Neural-network predictions for real and hypothetical materials (not simulated directly).

Na<sub>4</sub>MgWO<sub>6</sub> (space group P-1, triclinic) | ML-r2SCAN+rVV10 | bulk modulus B<sub>0</sub>: 96 GPa
Mg<sub>2</sub>BaZn<sub>9</sub> (space group P4<sub>1</sub>22, tetragonal) | ML-DFT-r2SCAN | bulk modulus B<sub>0</sub>: 62 GPa
Ba<sub>2</sub>GeTeO<sub>6</sub> (space group Fm-3m, cubic) | ML-DFT-r2SCAN | bulk modulus B<sub>0</sub>: 148 GPa
Y<sub>3</sub>FeB<sub>7</sub> (space group Cmcm, orthorhombic) | ML-DFT-r2SCAN | bulk modulus B<sub>0</sub>: 170 GPa
ScTi5Sb2 (space group P-4m2) | ML-DFT-r2SCAN | bulk modulus B<sub>0</sub>: 107 GPa
BaPt<sub>4</sub>As<sub>6</sub> (space group C2/c, monoclinic) | ML-DFT-r2SCAN | bulk modulus B<sub>0</sub>: 125 GPa
ZrMn<sub>5</sub>InAg<sub>8</sub> (space group P4/mmm, tetragonal) | ML-DFT-r2SCAN | bulk modulus B<sub>0</sub>: 97 GPa
Hf<sub>3</sub>Sc<sub>3</sub>Bi<sub>2</sub>C (space group P3m1, trigonal) | ML-DFT-r2SCAN | bulk modulus B<sub>0</sub>: 96 GPa